Estimates, from a fitted model

# ML-estimated elastic constant c13 [GPa]; ML-estimated linear thermal expansion coefficient [10⁻⁶/K]; ML-estimated formation enthalpy [eV/atom]
F₂: 2.73, 44.1, -0.22
KLiSeO4: 19.4, 31.8, -1.65
Ta2Ni3CuF18: 29.7, 15.1, -2.77
intermetallic CaFe₃Ni₅: 91, 12.1, -0.12
intermetallic Co₂Ni₁₇: 161, 12.7, -0.03
nickel zirconium sulfide Ni₀.₉₅₅Zr₀.₀₄₅S: 66, 14.0, -0.56
intermetallic Zn₂Re₃: 143, 8.3, 0.00
gallium barium oxide Ga₂BaO₄: 57, 8.8, -2.59
zirconium cerium oxide Zr₀.₇Ce₀.₃O₂: 98, 7.7, -3.74
nickel boride NiB₂: 174, 8.6, -0.15
rubidium gallium oxide RbGaO₂: 49.1, 13.9, -2.14
HfPt2: 160, 8.9, -1.07
potassium fluoride KF₃: 9.2, 38.7, -1.51
niobium phosphide NbP₂: 95, 6.8, -0.77